# Properties predicted by machine learning (not first-principles results)

Calculations on RbCa2Dy3In2Te8 (No. 12) (temperature: 300) with ML-r2SCAN yield a r2SCAN-BTE orientationally averaged lattice thermal conductivity at 300 K in the isotopically pure limit of 1.10 W m⁻¹ K⁻¹.
With ML-r2SCAN, we obtain for Mg4ZnO5 (I4/m) a r2SCAN-BTE orientationally averaged lattice thermal conductivity at 300 K in the isotopically pure limit of 19.4 W m⁻¹ K⁻¹.
Calculations on Sc2SbAs (No. 122) with ML-r2SCAN+rVV10 yield a r2SCAN-BTE orientationally averaged lattice thermal conductivity at 300 K in the isotopically pure limit of 7.6 W m⁻¹ K⁻¹.
With ML-r2SCAN, we obtain for PdSi4P4 (No. 1) (300 K) a monoisotopic lattice thermal conductivity of 12.6 W m⁻¹ K⁻¹.
With ML-r2SCAN, we obtain for Ac2Si2O7 (Pnma) a r2SCAN-BTE orientationally averaged lattice thermal conductivity at 300 K in the isotopically pure limit of 1.62 W m⁻¹ K⁻¹.
Calculations on Sr2BeAs2 (No. 132) with ML-r2SCAN+rVV10 yield a r2SCAN-BTE orientationally averaged lattice thermal conductivity at 300 K in the isotopically pure limit of 4.2 W m⁻¹ K⁻¹.
Calculations on Ca10Al3CoP12 (No. 2) with ML-r2SCAN+rVV10 yield a r2SCAN-BTE orientationally averaged lattice thermal conductivity at 300 K in the isotopically pure limit of 2.88 W m⁻¹ K⁻¹.
With ML-r2SCAN+rVV10, we obtain for CsEuAsTe3 (No. 14) (300 K) a monoisotopic lattice thermal conductivity of 0.39 W m⁻¹ K⁻¹.
Calculations on RbScSi2O6 (C2/c) (at 300 K) with ML-r2SCAN yield a monoisotopic lattice thermal conductivity of 6.6 W m⁻¹ K⁻¹.
With ML-r2SCAN+rVV10, we obtain for Cd9In2Ga4Te18 (P-1) (temperature: 300) a r2SCAN-BTE orientationally averaged lattice thermal conductivity at 300 K in the isotopically pure limit of 1.53 W m⁻¹ K⁻¹.
With ML-r2SCAN+U, we obtain for K2NaFeF6 (No. 225) (300 K) a monoisotopic lattice thermal conductivity of 1.48 W m⁻¹ K⁻¹.
Calculations on BaTi6O13 (No. 2) (300 K) with ML-r2SCAN yield a monoisotopic lattice thermal conductivity of 2.51 W m⁻¹ K⁻¹.
Calculations on SnZr2TiO8 (No. 2) (temperature: 300) with ML-r2SCAN yield a r2SCAN-BTE orientationally averaged lattice thermal conductivity at 300 K in the isotopically pure limit of 6.5 W m⁻¹ K⁻¹.
With ML-r2SCAN, we obtain for MgZnS2 (No. 29) (temperature: 300) a r2SCAN-BTE orientationally averaged lattice thermal conductivity at 300 K in the isotopically pure limit of 13.1 W m⁻¹ K⁻¹.
Calculations on Sc3(SeO3)4F (No. 173) (300 K) with ML-r2SCAN yield a monoisotopic lattice thermal conductivity of 1.37 W m⁻¹ K⁻¹.
Calculations on BaSeO4 (No. 88) (300 K) with ML-r2SCAN yield a monoisotopic lattice thermal conductivity of 2.04 W m⁻¹ K⁻¹.
With ML-r2SCAN+rVV10, we obtain for La3SbS6 (No. 4) (300 K) a monoisotopic lattice thermal conductivity of 1.04 W m⁻¹ K⁻¹.
Calculations on Na5TiO5 (Pbcm) with ML-r2SCAN yield a r2SCAN-BTE orientationally averaged lattice thermal conductivity at 300 K in the isotopically pure limit of 2.04 W m⁻¹ K⁻¹.
Calculations on Al2TeS2 (Pna21) (temperature: 300) with ML-r2SCAN+rVV10 yield a r2SCAN-BTE orientationally averaged lattice thermal conductivity at 300 K in the isotopically pure limit of 5.7 W m⁻¹ K⁻¹.
Calculations on NiCdS2 (P-3m1) (at 300 K) with ML-r2SCAN yield a monoisotopic lattice thermal conductivity of 3.3 W m⁻¹ K⁻¹.
Calculations on AgCa2AlSe4 (No. 8) with ML-r2SCAN yield a r2SCAN-BTE orientationally averaged lattice thermal conductivity at 300 K in the isotopically pure limit of 0.79 W m⁻¹ K⁻¹.
Calculations on Li2MgW2O8 (P-1) (at 300 K) with ML-r2SCAN yield a monoisotopic lattice thermal conductivity of 4.4 W m⁻¹ K⁻¹.
With ML-r2SCAN+rVV10, we obtain for C4H6N10 (No. 14) a r2SCAN-BTE orientationally averaged lattice thermal conductivity at 300 K in the isotopically pure limit of 2.65 W m⁻¹ K⁻¹.
Calculations on Cd3BeS4 (No. 160) with ML-r2SCAN+rVV10 yield a r2SCAN-BTE orientationally averaged lattice thermal conductivity at 300 K in the isotopically pure limit of 5.6 W m⁻¹ K⁻¹.
Calculations on MgGa2S4 (Fd-3m) with ML-r2SCAN yield a r2SCAN-BTE orientationally averaged lattice thermal conductivity at 300 K in the isotopically pure limit of 4.6 W m⁻¹ K⁻¹.
Calculations on SrZnO2 (No. 152) with ML-r2SCAN yield a r2SCAN-BTE orientationally averaged lattice thermal conductivity at 300 K in the isotopically pure limit of 2.41 W m⁻¹ K⁻¹.
With ML-r2SCAN, we obtain for ZrRuOsSn (No. 216) (temperature: 300) a r2SCAN-BTE orientationally averaged lattice thermal conductivity at 300 K in the isotopically pure limit of 22.7 W m⁻¹ K⁻¹.
With ML-r2SCAN, we obtain for La2Er2Al2O9 (No. 189) (300 K) a monoisotopic lattice thermal conductivity of 3.4 W m⁻¹ K⁻¹.
Calculations on Ag2ZnSiSe4 (I-4) with ML-r2SCAN yield a r2SCAN-BTE orientationally averaged lattice thermal conductivity at 300 K in the isotopically pure limit of 0.53 W m⁻¹ K⁻¹.
Calculations on Ba2CuHgF8 (No. 127) (300 K) with ML-r2SCAN yield a monoisotopic lattice thermal conductivity of 1.09 W m⁻¹ K⁻¹.
With ML-r2SCAN+rVV10, we obtain for Ag3VTe4 (No. 215) (300 K) a monoisotopic lattice thermal conductivity of 1.63 W m⁻¹ K⁻¹.
Calculations on Pt5SeS4 (No. 84) (300 K) with ML-r2SCAN yield a monoisotopic lattice thermal conductivity of 42 W m⁻¹ K⁻¹.